Surrogate-model predictions

a film of bcc Li(111) on tetragonal LaCuOSe(101) was studied in surrogate r2SCAN+rVV10 (remark: this method failed a lab check: work of separation), where its work of separation per unit area equals 1.13 J/m2.

Within surrogate r2SCAN+rVV10, Pnma SrSnO3(001) on P-4m2 Ga2AsP(100) [zincblende (110)] is found to have a work of separation per unit area of 1.48 J/m2.